| crystal | functional | shortest distance across [Å] |
|---|---|---|
| SnS(100) on top of Ba4As2O(001) | ML-r2SCAN+rVV10 | 2.7 |
| LaOF(100) on top of Bi2Se3(0001) | ML-r2SCAN+rVV10 | 3.2 |
| Ni3Sn4(001) on top of Al2S3(01-12) (R-3c), coincidence cell 4 | ML-r2SCAN+rVV10 | 2.2 |
| tetragonal MoO2(100) on top of AlGaN2(010) [wurtzite (10-10)] | ML-r2SCAN+rVV10 | 1.8 |
| α-W(110) on top of InSb(110) | ML-r2SCAN+rVV10 | 2.7 |
| Ni3Sn4(001) on top of HgF2(111) | ML-r2SCAN+rVV10 | 1.9 |
| V2GaC(0001) on top of PrHg(110) | ML-r2SCAN+rVV10 | 2.7 |
| Fm-3m PtIn2(111) on Fd-3m Si(110) | ML-r2SCAN+rVV10 | 2.4 |
| Pb2OClF(111) on top of Na2HgO2(001), coincidence cell 2 | ML-r2SCAN+rVV10 | 2.4 |
| Pb3O4(110) on top of SrZn2As2(0001), coincidence cell 2 | ML-r2SCAN+rVV10 | 2.0 |
| Pnma MgB4(100) on P-3m1 BaMg2Sb2(0001) | ML-r2SCAN+rVV10 | 2.4 |
| B13C2(01-12) on top of Re(0001) | ML-r2SCAN+rVV10 | 2.1 |